Machine-learning estimates, not calculations

formula & method & remark & interface separation energy [J m⁻²] \\
\hline
tetragonal YSi$_2$(001)/MgGeP$_2$(001) & ML-r²SCAN+rVV10 & this method failed a lab check: work of separation & 1.9 \\
CaO(100)/KMgF$_3$(110) & ML-r²SCAN+rVV10 & - & 0.5 \\
GdVO$_4$(100)/BeSe(111)A & ML-r²SCAN+rVV10 & - & 1.2 \\
SrPd$_2$(110)/ErMg(110) & ML-r²SCAN+rVV10 & - & 2.9 \\
CsICl$_2$(10$\bar{1}$1)/La$_2$O$_2$Te(103) & ML-r²SCAN+rVV10 & - & 1.1 \\
Y$_2$BiO$_2$(001)/ZnAl$_2$Se$_4$(100) & ML-r²SCAN+rVV10 & this method failed a lab check: work of separation & 1.8 \\
Ni(111)/BaSnO$_3$(100) & ML-r²SCAN+rVV10 & this method failed a lab check: work of separation & 1.9 \\
P63/mmc LiO(0001) on R-3 CaSnO3(01-12) & ML-r²SCAN+rVV10 & - & 1.2 \\
Ni$_3$P(101)/rhombohedral Ga$_2$O$_3$(0001) & ML-r²SCAN+rVV10 & this method failed a lab check: work of separation & 1.4 \\
Pm-3m ThTe(110) on Pm-3m PdCu3(110) & ML-r²SCAN+rVV10 & - & 3 \\
Cmcm TiSi2(010) on P4/nmm CuMnAs(001) & ML-r²SCAN+rVV10 & - & 3.2 \\
Cu$_2$GeTe$_3$(010)/Al(110) & ML-r²SCAN+rVV10 & - & 0.9 \\